{"compound": "RuAl(110) on Nb2O5(111) (B-type pentoxide structure)", "method": "ML-r²SCAN+rVV10", "remark": "this method failed a lab check", "work of separation W_sep [J/m^2]": 1.38}
{"compound": "interface between Ni (111) and TaN-terminated Ta₂N (112̄1)", "method": "ML-r²SCAN+rVV10", "remark": "this method failed a lab check", "work of separation W_sep [J/m^2]": 4.44}
{"compound": "Pd(001) on MgF2(100) (rutile structure)", "method": "ML-r²SCAN+rVV10", "remark": "this method failed a lab check", "work of separation W_sep [J/m^2]": 0.43}
{"compound": "interface between Na (110) and PbF₂ (111)", "method": "ML-r²SCAN+rVV10", "remark": "this method failed a lab check", "work of separation W_sep [J/m^2]": 0.60}
{"compound": "interface between Fe (110) and MgWO₄ (010)", "method": "ML-r²SCAN+rVV10", "remark": "this method failed a lab check", "work of separation W_sep [J/m^2]": 1.08}
{"compound": "interface between Co (0001) and V-terminated V₃Si (111)", "method": "ML-r²SCAN+rVV10", "remark": "this method failed a lab check", "work of separation W_sep [J/m^2]": 4.24}
{"compound": "interface between NiAl (110) and Zr-terminated Zr₂SnC (0001)", "method": "ML-r²SCAN+rVV10", "remark": "this method failed a lab check", "work of separation W_sep [J/m^2]": 3.85}
{"compound": "interface between Pt (111) and Ta-terminated tungsten carbide-structured TaN (0001)", "method": "ML-r²SCAN+rVV10", "remark": "this method failed a lab check", "work of separation W_sep [J/m^2]": 6.30}
{"compound": "interface between Pd (111) and N-terminated tungsten carbide-structured TaN (0001)", "method": "ML-r²SCAN+rVV10", "remark": "this method failed a lab check", "work of separation W_sep [J/m^2]": 2.79}
{"compound": "interface between Ir (111) and RhSi (001)", "method": "ML-r²SCAN+rVV10", "remark": "this method failed a lab check", "work of separation W_sep [J/m^2]": 3.99}
{"compound": "interface between CuPd (110) and TiAl-terminated Ti₃AlN (001)", "method": "ML-r²SCAN+rVV10", "remark": "this method failed a lab check", "work of separation W_sep [J/m^2]": 3.92}
{"compound": "interface between Sn (100) and IrO₂ (110)", "method": "ML-r²SCAN+rVV10", "remark": "this method failed a lab check", "work of separation W_sep [J/m^2]": 2.27}
{"compound": "Be(0001) on ZrO2(101) (tetragonal zirconia structure)", "method": "ML-r²SCAN+rVV10", "remark": "this method failed a lab check", "work of separation W_sep [J/m^2]": 1.09}
{"compound": "interface between Ga (010) and AlPO₄ (101̄2)", "method": "ML-r²SCAN+rVV10", "remark": "this method failed a lab check", "work of separation W_sep [J/m^2]": 0.42}
{"compound": "interface between Ag (111) and Zr-terminated CaZrO₃ (010)", "method": "ML-r²SCAN+rVV10", "remark": "this method failed a lab check", "work of separation W_sep [J/m^2]": 0.90}
{"compound": "interface between Li (110) and TaSi₂ (0001)", "method": "ML-r²SCAN+rVV10", "remark": "this method failed a lab check", "work of separation W_sep [J/m^2]": 2.08}
{"compound": "interface between Ir (001) and RuB₂ (210)", "method": "ML-r²SCAN+rVV10", "remark": "this method failed a lab check", "work of separation W_sep [J/m^2]": 4.64}
{"compound": "interface between Au (001) and PdSi (011)", "method": "ML-r²SCAN+rVV10", "remark": "this method failed a lab check", "work of separation W_sep [J/m^2]": 2.56}
{"compound": "interface between Cd (0001) and α-cristobalite-structured SiO₂ (001)", "method": "ML-r²SCAN+rVV10", "remark": "this method failed a lab check", "work of separation W_sep [J/m^2]": 1.09}
{"compound": "interface between Pt (001) and C-terminated Ti₃AlC (111)", "method": "ML-r²SCAN+rVV10", "remark": "this method failed a lab check", "work of separation W_sep [J/m^2]": 5.45}
{"compound": "interface between Re (0001) and C54-structured TiSi₂ (010)", "method": "ML-r²SCAN+rVV10", "remark": "this method failed a lab check", "work of separation W_sep [J/m^2]": 4.31}
{"compound": "interface between AgMg (110) and SnO₂ (101)", "method": "ML-r²SCAN+rVV10", "remark": "this method failed a lab check", "work of separation W_sep [J/m^2]": 2.25}
{"compound": "Al3Sc(111) on Sr-ended SrZrO3(101) (orthorhombic perovskite structure)", "method": "ML-r²SCAN+rVV10", "remark": "this method failed a lab check", "work of separation W_sep [J/m^2]": 1.12}
{"compound": "interface between CoAl (110) and RuB₂ (110)", "method": "ML-r²SCAN+rVV10", "remark": "this method failed a lab check", "work of separation W_sep [J/m^2]": 4.02}